Machine-learning estimates, not calculations

ML-estimated r2SCAN+rVV10 gives HfSi(001) [Pnma] on CaF2(110) [Fm-3m] (remark: this method failed a lab check: work of separation) an interface separation energy of 0.93 J/m^2.
ML-estimated r2SCAN+rVV10 gives PtIn2(110) [Fm-3m] on WSi2(001) [I4/mmm] an interface separation energy of 2.34 J/m^2.
ML-estimated r2SCAN+rVV10 predicts that MgF2(100) [P4_2/mnm] on Gd3GaO6(110) [Cmc2_1] has an interface separation energy of 0.98 J/m^2.
ML-estimated r2SCAN+rVV10 gives Fm-3m Co2MnSn(111) on F-43m InP(111)A (remark: this method failed a lab check: work of separation) an interface separation energy of 2.87 J/m^2.
ML-estimated r2SCAN+rVV10 predicts that Fm-3m LuS(100) on F-43m ScNiSb(100) (remark: this method failed a lab check: work of separation) has an interface separation energy of 1.46 J/m^2.
ML-estimated r2SCAN+rVV10 predicts that SrSn(010) [Cmcm] on Cu3Au(111) [Pm-3m] has an interface separation energy of 1.52 J/m^2.
ML-estimated r2SCAN+rVV10 gives P6/mmm HfB2(11-20) on P63/mmc NiSb(0001) an interface separation energy of 3.96 J/m^2.
ML-estimated r2SCAN+rVV10 gives Pm-3m NdCd(111) on P4/mmm MnIr(112) an interface separation energy of 3.28 J/m^2.
ML-estimated r2SCAN+rVV10 predicts that Na(110) on NbO(110) (niobium monoxide structure) (remark: this method has passed no lab check, and failed one on pairs that react) has a work of interfacial separation per unit area of 1.19 J/m^2.
ML-estimated r2SCAN+rVV10 predicts that Pm-3m HfIr3(110) on I4/m Ga2Te5(101) (remark: this method failed a lab check: work of separation) has an interface separation energy of 2.91 J/m^2.
ML-estimated r2SCAN+rVV10 gives Th2N2Te(101) [I4/mmm] on Tb2O2Te(101) [I4/mmm] an interface separation energy of 1.98 J/m^2.
ML-estimated r2SCAN+rVV10 gives NbN(10-11) [P-6m2] on LaPd3(111) [Pm-3m] an interface separation energy of 2.83 J/m^2.